{"compound": "Mn2NiTaSe6", "space_group": "R-3m", "method": "ML-r²SCAN+rVV10", "volume per atom [Å^3/atom]": 20.3}
{"compound": "SrMg₂Ge₂Te₈As₆", "space_group": "Pm", "system": "(103̄) slab, from the bulk band edges", "method": "ML-r2SCAN meta-GGA", "electron affinity (EA) [eV]": 4.15}
{"compound": "Ti₂Cu₆Te₆O₃", "space_group": "C2/m", "method": "ML-r2SCAN meta-GGA", "Re(ε) at 633 nm": 6.5}
{"compound": "SrAgF₆", "space_group": "R3̄m", "method": "ML-r2SCAN meta-GGA", "resistivity–mean free path product along the worst axis [×10⁻¹⁶ Ω m²]": 68}